Within ML-r2SCAN meta-GGA, amorphous Fe₈₅Ta₁₅ (remark: a learned potential made the glass; the modulus is about 15% above a fully relaxed glass's) is found to have a Young's modulus E of 151 GPa.
amorphous Se₆₅Te₂₇Si₈ was studied in ML-r2SCAN+rVV10 (remark: a learned potential made the glass), where its Young's modulus E equals 14.5 GPa.
Within ML-r2SCAN+rVV10, amorphous Ti₀.₇₁B₀.₂₂Y₀.₀₇O₁.₆₉N₀.₁₁ (remark: a learned potential made the glass) is found to have a Young's modulus E of 113 GPa.
Within ML-r2SCAN+rVV10, amorphous TiO₂-Al₂O₃-HfO₂ (molar ratio 62.2:22:15.9) (remark: a learned potential made the glass) is found to have a Young's modulus E of 142 GPa.
Within ML-r2SCAN+rVV10, amorphous As15Sb13Ge22Te50 (remark: a learned potential made the glass) is found to have a Young's modulus E of 23.6 GPa.
amorphous SiO₂-Al₂O₃-P₂O₅ (molar ratio 71.8:21.2:7.1) was studied in ML-r2SCAN+rVV10 (remark: a learned potential made the glass), where its Young's modulus E equals 74 GPa.
Within ML-r2SCAN+rVV10, amorphous S₇₅As₁₁Ge₈Se₆ (remark: a learned potential made the glass) is found to have a Young's modulus E of 11.3 GPa.
amorphous Ta₂O₅-TiO₂ (molar ratio 49.3:50.7) was studied in ML-r2SCAN+rVV10 (remark: a learned potential made the glass), where its Young's modulus E equals 98 GPa.
Within ML-r2SCAN+rVV10, amorphous TiO₂-Al₂O₃-P₂O₅ (molar ratio 88.9:7.2:3.9) (remark: a learned potential made the glass) is found to have a Young's modulus E of 117 GPa.
amorphous H₂₁N₁₈Si₆₁ (2.346 g/cm3) was studied in ML-r2SCAN+rVV10 (remark: a learned potential made the glass), where its Young's modulus E equals 111 GPa.
amorphous Ta68Se13Bi11Si8 oxide was studied in ML-r2SCAN+rVV10 (remark: a learned potential made the glass), where its Young's modulus E equals 76 GPa.
amorphous Sr₀.₈₂Si₀.₁₃Y₀.₀₅O₀.₄₆N₀.₄₆ was studied in ML-r2SCAN+rVV10 (remark: a learned potential made the glass), where its Young's modulus E equals 55 GPa.
amorphous SiO₂-BaO-TiO₂ (molar ratio 66:18:16) was studied in ML-r2SCAN+rVV10 (remark: a learned potential made the glass), where its Young's modulus E equals 59 GPa.
amorphous W64Zn24Ge12 oxide was studied in ML-r2SCAN+rVV10 (remark: a learned potential made the glass), where its Young's modulus E equals 42.1 GPa.
amorphous Hf75Zr14Na11 oxide was studied in ML-r2SCAN+rVV10 (remark: a learned potential made the glass), where its Young's modulus E equals 136 GPa.
Within ML-r2SCAN meta-GGA, amorphous Fe₈₇B₁₀Ni₃ (remark: a learned potential made the glass; the modulus is about 15% above a fully relaxed glass's) is found to have a Young's modulus E of 154 GPa.